# Learned estimates of DFT results for possibly hypothetical materials (not calculations)

[ML-r2SCAN+rVV10 with HSE06 band edges] Mo₃B₂(110)/ScAlN₂(100) [wurtzite (11-20)] contact (remark: this method failed a lab check): n-SBH = 1.8 eV
[ML-r2SCANh] In₄BeAs₄Se (R3m): estimated electronic band gap = 0.8 eV
[ML-HSE06] RhBa₃As₃ (C2/m): estimated electronic band gap = 0.0 eV
[ML-r2SCAN with HSE06 band edges] TiRe on CdS(10-10) (remark: this method failed a lab check): n-SBH = 0.1 eV